Estimates for ideal, clean interfaces

1. tetragonal Zr3Si (110)/cubic ZrB12 (100): ML-estimated r2SCAN+rVV10 interface separation energy 5.05 J/m^2
2. tetragonal CdSnAs2 (100)/tetragonal TlSe (211): ML-estimated r2SCAN+rVV10 interface separation energy 0.56 J/m^2
3. C2/c Y2MoO6(100) on I-4 ZnAl2Se4(100): ML-estimated r2SCAN+rVV10 interface separation energy 1.3 J/m^2
4. hexagonal Mg (0001)/hexagonal MnTe (0001): ML-estimated r2SCAN+rVV10 (remark: this method failed a lab check: work of separation) interface separation energy 0.72 J/m^2